- NbAu2 deposited on AlP(001): ML-r2SCAN interface energy 1.16 J/m²
- Zr3In on GaN(0001): ML-r2SCAN interface energy -1.86 J/m²